Surrogate-model predictions

We ran ML-HSE06 on a complex of a single Bi atom replacing C and substitutional Be on the Si site at nearest-neighbour separation in 4H-SiC and found that its binding energy (positive if they attract) (Be_Si(0) + Bi_C(+2) → Be_Si–Bi_C(+2)) is 3.04 eV. When the first-neighbour pair formed by substitutional Ag on the Si site and Li substituting for Si in beta-Si3N4 [P63/m] is calculated with estimated HSE06, the charge-conserving binding energy for Ag_Si(-1) + Li_Si(-2) → Ag_Si–Li_Si(-3) is 0.04 eV. We ran ML-predicted HSE06 on Ca on In's site next to Sn on In's site in InGaZnO4 [P2/m] (an ordered alloy) and found that its fixed-charge binding energy (q = +1) is 0.11 eV. We ran ML-estimated HSE06 on Hf on Si's site next to Na on Si's site in α-quartz SiO2 and found that its binding energy (positive if they attract) (between neutral defects) is 1.21 eV. When Fe substituting for Hf paired with Y at a Hf site in m-HfO2 is calculated with ML-HSE06, the binding energy of the pair in charge state 0 is 0.46 eV. We ran ML-estimated HSE06 on a nearest-neighbor pair of a Mn_In substitution and aluminum at an indium site in bixbyite In2O3 [Ia-3] and found that its complex binding energy, Al_In(0) + Mn_In(0) → Al_In–Mn_In(0) is 0.01 eV. When a selenium atom occupying a nitrogen site next to a beryllium interstitial in wurtzite GaN is calculated with ML-estimated HSE06, the binding energy associated with Se_N(+1) + Be_i(+2) → Se_N–Be_i(+3) is -1.03 eV. When Ge in place of one Cd atom beside substitutional Ca on the Cd sublattice in zinc-blende CdTe is calculated with estimated HSE06, the defect-pair binding energy for Ca_Cd(0) + Ge_Cd(+2) → Ca_Cd–Ge_Cd(+2) is 0.13 eV. When a single Y vacancy and Cl occupying one O site on neighbouring sites in cubic Y2O3 is calculated with estimated HSE06, the binding energy of the +1 complex is 2.22 eV. We ran surrogate HSE06 on a nearest-neighbor pair of Sb in place of one Si atom and substitutional C on the Si sublattice in orthorhombic Si2N2O and found that its binding energy of the neutral pair is 0.91 eV. When P at a site normally held by C directly beside an extra Ni atom between lattice sites in C [Fd-3m] is calculated with estimated HSE06, the binding energy associated with P_C(+1) + Ni_i(+1) → P_C–Ni_i(+2) is -1.39 eV. When P in place of one Hf atom paired with a Ta_Si substitution in hafnon, HfSiO4 is calculated with estimated HSE06, the binding energy for all-neutral constituents is 2.97 eV.